Estimates for ideal, clean interfaces

* barium ditelluride (112)/terbium nitride (100) stack: ML-estimated r2SCAN+rVV10 interfacial work of separation 0.7 J/m2
* Cmcm BaPd(010) on I-43d Sc4C3(100): ML-estimated r2SCAN+rVV10 (remark: this method failed a lab check: work of separation) interfacial work of separation 1 J/m2
* niobium-tin(100)/Cu₃Au(100) stack: ML-estimated r2SCAN+rVV10 interfacial work of separation 3.6 J/m2
* PrCd(100)/Sr₄P₂O(001) stack: ML-estimated r2SCAN+rVV10 (remark: this method failed a lab check: work of separation) interfacial work of separation 1.1 J/m2
* lutetium(0001)/gallium(111) stack: ML-estimated r2SCAN+rVV10 interfacial work of separation 2.9 J/m2
* niobium-tin(100)/strontium(0001) stack: ML-estimated r2SCAN+rVV10 interfacial work of separation 1.8 J/m2
* F-43m CdSe(110) on Pm-3m Mg3NF3(100): ML-estimated r2SCAN+rVV10 interfacial work of separation 0.5 J/m2
* magnesium diboride (101̄1)/LaZn(110) stack: ML-estimated r2SCAN+rVV10 interfacial work of separation 2.2 J/m2
* Rb₂PtS₂(011)/hexagonal zinc sulfide (101̄0) stack: ML-estimated r2SCAN+rVV10 interfacial work of separation 0.6 J/m2
* scandium arsenide (100)/PrPt₂(100) stack: ML-estimated r2SCAN+rVV10 interfacial work of separation 2.2 J/m2
* P6/mmm TiB2(10-12) on P63/mmc Pt2B(0001): ML-estimated r2SCAN+rVV10 interfacial work of separation 3.8 J/m2
* Fm-3m Co2FeAl(110) on P63/mmc Zr(10-11): ML-estimated r2SCAN+rVV10 interfacial work of separation 4.1 J/m2